Approximate values: calculated results with some random noise added.

At the approximate HSE level, the binding energy (positive if they attract) (between neutral defects) for the sodium–zinc complex (Na$_{Zn}$–Zn$_{i}$) in wurtzite ZnO (P6$_3$mc) (remark: Na_Zn–Zn_i(+1) has rearranged away from the named sites; a level of Na_Zn may be missing) is 5.07 eV.
The approximate HSE binding energy (positive if they attract) (between neutral defects) for the carbon–lithium complex (C$_{N}$–Li$_{Ga}$) in wurtzite GaN (remark: C_N–Li_Ga can rearrange into a lower defect) is 1.6 eV.
Checked the approximate HSE binding energy (positive if they attract) (between neutral defects) for Al on Si's site next to a vacancy of Si in 4H-SiC (P63mc) (remark: Al_Si–v_Si(0) can rearrange into a lower defect; Al_Si–v_Si can rearrange into a lower defect; v_Si can rearrange into a lower defect) and got about 0.0 eV.
If you need the binding energy (positive if they attract) (between neutral defects) for a vacancy of N next to interstitial H in BN (F-43m) (remark: v_N–H_i can rearrange into a lower defect; v_N can rearrange into a lower defect), approximate HSE gives about 5.35 eV.
Our approximate HSE estimate of the binding energy (positive if they attract) (between neutral defects) for the fluorine–silicon complex (F$_{O}$–Si$_{Zn}$) in wurtzite ZnO (P6$_3$mc) is about -1.7 eV.
Here the binding energy (positive if they attract) (between neutral defects) for the carbon–phosphorus complex (C$_{Si}$–P$_{Si}$) in zincblende SiGe (ordered alloy structure) (remark: C_Si–P_Si(+1) can rearrange into a lower defect; C_Si(0) can rearrange into a lower defect; P_Si(+1) can rearrange into a lower defect) is given by approximate HSE as 0.01 eV.
Within the approximate HSE approximation, the binding energy (positive if they attract) (between neutral defects) for B on Si's site next to C on N's site in Si2N2O (Cmc21) (remark: B_Si–C_N can rearrange into a lower defect) takes the value 0.42 eV.
Approximate HSE puts the binding energy (positive if they attract) (between neutral defects) for C on O's site next to interstitial Cu in alpha-quartz SiO2 (P3221) at 4.1 eV.
In the approximate HSE description of Si on B's site next to a vacancy of N in h-BN (P63/mmc) (remark: Si_B–v_N(0) has rearranged away from the named sites), the binding energy (positive if they attract) (between neutral defects) is 4.17 eV.
For N on O's site next to N on O's site in wurtzite ZnO (P63mc), we find the approximate HSE binding energy (positive if they attract) (between neutral defects) to be about 0.6 eV.
For the boron–indium complex (B$_{Ga}$–In$_{Ga}$) in zincblende GaAs, the approximate HSE binding energy (positive if they attract) (between neutral defects) is -0.2 eV.
